| Crystal | Method | Remark | Result |
|---|---|---|---|
| glassy BiSbS (atomic ratio Bi:Sb:S = 57:4:39) | ML-r²SCAN+rVV10 | a learned potential made the glass | density 6.62 g/cm³ |
| glassy GeAsSb (atomic ratio Ge:As:Sb = 32:6:62) | ML-r²SCAN+D3 | a learned potential made the glass | formation energy 0.00 eV/atom |